* Au6Si16W9 in I4/mmm, neutral Si-site vacancy, Si-rich: ML-r2SCAN meta-GGA E_form 0.9 eV